Estimates for ideal, clean interfaces

1. P42/mnm TaO2(110) on Pm-3m BaSnO3(100): ML-r2SCAN+rVV10 (remark: this method failed a lab check: work of separation) work of separation 2.5 J/m2
2. Pu2C3-type Y2C3 (110) covered by perovskite Ti3AlN (110): ML-r2SCAN+rVV10 work of separation 4.1 J/m2
3. cubic NbRuSb (100) covered by cubic ScNiSb (100): ML-r2SCAN+rVV10 work of separation 3.7 J/m2
4. cubic BaTe (100) covered by monoclinic InNbO4 (010): ML-r2SCAN+rVV10 work of separation 1.3 J/m2
5. tetragonal CoPt (101) covered by tetragonal TaAs (101): ML-r2SCAN+rVV10 work of separation 3.2 J/m2
6. tetragonal ZrSiS (001) covered by rutile IrO2 (101): ML-r2SCAN+rVV10 work of separation 1.2 J/m2
7. tetragonal CuGaSe2 (110) covered by fcc Rh (110): ML-r2SCAN+rVV10 (remark: this method failed a lab check: work of separation) work of separation 2.6 J/m2
8. TiAl(101) on HfSi2(111) (C49 structure): ML-r2SCAN+rVV10 (remark: this method has passed no lab check, and failed one on pairs that react) work of separation 3.2 J/m2
9. Pm-3m ScPt3(111) on Pm-3m SrHg(110): ML-r2SCAN+rVV10 work of separation 2.4 J/m2
10. cubic CdTe (110) covered by tetragonal Ta2Si (211): ML-r2SCAN+rVV10 (remark: this method failed a lab check: work of separation) work of separation 1.4 J/m2
11. tetragonal ZnF2 (101) covered by SnSe (100) [Pnma]: ML-r2SCAN+rVV10 work of separation 0.4 J/m2
12. Pnma IrGe(101) on P6/mmm YGa2(11-20): ML-r2SCAN+rVV10 work of separation 3 J/m2
13. tetragonal Mo5Si3 (110) covered by hexagonal ScB2 (10-11): ML-r2SCAN+rVV10 work of separation 3.8 J/m2
14. Im-3m Nb(110) on I4/m Nb5Te4(100): ML-r2SCAN+rVV10 work of separation 1.4 J/m2
15. rhombohedral CsGeI3 (11-20) covered by hexagonal VP (10-10): ML-r2SCAN+rVV10 (remark: this method failed a lab check: work of separation) work of separation 0.5 J/m2
16. I41/amd Sn(100) on R-3m CaCN2(01-12): ML-r2SCAN+rVV10 (remark: this method failed a lab check: work of separation) work of separation 0.4 J/m2